Crystal & Space group & System & Theory & Remark & Formation energy with Fermi level in mid gap [eV] \\
\hline
HgAg$_2$SiTe$_3$Se & Cm & V$_{Se}$ defect, defect formation energy minimized over growth conditions & ML-r2SCAN+rVV10 with HSE06 band edges & further charges may be stable & 1.24 \\
MgAlSbTe & Pc & interstitial Te, in the growth that favours it most & ML-r2SCAN with HSE06 band edges & further charges may be stable & 2.16 \\
GeSe$_2$ & Ibam & P$_{Ge}$ defect, defect formation energy minimized over growth conditions & ML-r2SCAN+rVV10 with HSE06 band edges & further charges may be stable & 0.57 \\
RbCaP₃O₉ & P6̄c2 & V_O, in the growth regime where the defect forms most readily & ML-r2SCAN with HSE06 band edges & further charges may be stable & 1.09 \\
Cu2ZnSnO4 & C2/m & Cr on Zn's site, in the growth that favours it most & ML-r2SCAN+rVV10 with HSE06 band edges & further charges may be stable & 0.76 \\
Cu$_2$SrO$_2$ & I4$_1$/amd & Li$_{Sr}$ defect, defect formation energy minimized over growth conditions & ML-r2SCAN with HSE06 band edges & further charges may be stable & 0.15 \\
ordered Hg$_{0.75}$Zn$_{0.25}$S & P$\bar{4}$3m & H$_{i}$ defect, defect formation energy minimized over growth conditions & ML-r2SCAN+rVV10 with HSE06 band edges & further charges may be stable & 0.65 \\
Cu3Te2GaSe6 & C2 & Nb on Te's site, in the growth that favours it most & ML-r2SCAN with HSE06 band edges & further charges may be stable & 2.59 \\